ML-r2SCAN+rVV10 gives amorphous 81.2HfO2·14.6TiO2·4.2Ta2O5 (remark: a learned potential made the glass) a Young's modulus of 143 GPa.